Formula  Symmetry  Theory  low-frequency dielectric constant
mercuric iodate (Hg(IO3)2)  P3, No. 143  ML-r2SCANh  12.9
Zn12Mg4Se15S  Cm, No. 8  ML-r2SCAN and r2SCAN+rVV10  8.6
PtB2S4O16  P21/c, No. 14  ML-r2SCAN+U and HSE06  4.41
MgGaSiSnAs3  C2/c  ML-r2SCANh  17.1